Q: What does ML-r2SCAN+rVV10 give for amorphous Zn₀.₅₁Ga₀.₄₁Al₀.₀₈O₁.₂₄₅ (remark: a learned potential made the glass)?
A: The formation energy E_f is -1.90 eV atom⁻¹.

Q: What does ML-r2SCAN+rVV10 give for a (112̄6)-oriented surface of rhombohedral Pd₂Pb₅Bi₂ (space group R3̄m)?
A: The electron work function is 4.03 eV.

Q: What does ML-r2SCAN+rVV10 give for a (001)-oriented surface of tetragonal ordered Al₀.₅Ga₀.₅As (space group I4̄2d) (from the bulk band edges)?
A: The ionization energy is 5.28 eV.

Q: What does ML-r2SCAN+U give for monoclinic LiVF₃ (space group C2/m)?
A: The electron band mass is 0.70 m_0.

Q: What does ML-r2SCAN+rVV10 give for an AgMg (110)/TaN-terminated tungsten carbide-type TaN (101̄1) stack (remark: this method failed a lab check)?
A: The ideal work of separation is 2.10 J m-2.

Q: What does ML-r2SCAN+rVV10 give for hexagonal Zr₅GaBi (space group P6̄)?
A: The shear elastic modulus is 52 GPa.

Task: estimate the ML-HSE06 result for VInNi2F13 (space group C2/m).
Answer: estimated VBM–CBM gap 1.46 eV

Q: What does ML-r²SCAN give for cubic Ba₂Au₆ZnGa (space group Fm3̄m)?
A: The Drude plasma energy ħΩ_p is 4.77 eV.

Task: estimate the ML-r²SCAN result for H solute in Ru at 750 K.
Answer: free energy of solute segregation to grain boundaries -0.49 eV

Q: What does ML-r2SCAN+rVV10 give for tetragonal Mg₃GeTe₄ (space group I4̄2m) (remark: without LO-TO splitting)?
A: The highest-frequency Γ mode without LO–TO splitting is 261 1/cm.

Q: What does ML-r2SCAN with HSE06 band edges give for LaPt5 on AlGaAs2(110) (remark: this method failed a lab check)?
A: The φBn is 0.97 eV.

Q: What does ML-r²SCAN give for the neutral point defect Vac_{C} in orthorhombic Cr₂MnC (space group Pnma) (μ_C at the C-rich limit)?
A: The energy of formation is 1.26 eV.

Q: What does ML-r2SCAN+rVV10 with HSE06 band edges give for ML PdS₂/Cu (100) (remark: this method failed a lab check)?
A: The φBn is 0.58 eV.

Q: What does ML-r2SCAN+rVV10 give for fluorite-type NiSi₂ (111) on a fcc Au (111) substrate (remark: this method failed a lab check)?
A: The ideal work of separation is 2.20 J m-2.

Q: What does ML-r2SCAN with HSE06 band edges give for Al on Zr's site in Ba3Zr2O7 (space group I4/mmm) (in the growth that favours it most) (remark: further charges may be stable)?
A: The E_form (EF at midgap) is 0.30 eV.

Q: What does ML-r2SCAN+rVV10 give for amorphous Ta59La30Zn11 oxide (remark: a learned potential made the glass)?
A: The ρ is 7.34 g/cm^3.

Q: What does ML-r2SCAN+rVV10 with HSE06 band edges give for R-3m GeSb2Te4(0001) on R-3m RbNdO2(0001) (remark: 4f levels left out)?
A: The valence band discontinuity ΔEv (positive if higher in the film) is 0.27 eV.

Task: estimate the ML-r²SCAN result for the neutral point defect Vac_{Al} in orthorhombic Ho₃Pt₂Al₉ (space group Immm) (μ_Al at the Al-rich limit).
Answer: energy of formation 1.48 eV

Task: estimate the ML-r²SCAN result for triclinic Mg₇Ga₆Ag₃Sn₅ (space group P1).
Answer: Drude plasma energy ħΩ_p 4.45 eV

Q: What does ML-r²SCAN give for monoclinic K₂ZnSiSe₂S₂ (space group C2)?
A: The valence-band hole effective mass is 1.33 m_0.

Task: estimate the ML-r²SCAN result for a GaAg₃ gate electrode on Al₂O₃ (remark: a learned potential made the glass; this method failed a lab check).
Answer: effective work function of the metal on the dielectric 4.02 eV

Task: estimate the ML-r2SCAN+rVV10 result for a Fe (110)/W₂C (111) stack (remark: this method failed a lab check).
Answer: ideal work of separation 4.03 J m-2

Q: What does ML-r²SCAN give for trigonal Pt₂In₃ (space group P3̄m1) (remark: without LO-TO splitting)?
A: The highest-frequency Γ mode without LO–TO splitting is 171 1/cm.

Task: estimate the ML-r2SCANh result for GdAlVCr12Cu3S24 (space group P-4m2).
Answer: estimated VBM–CBM gap 1.18 eV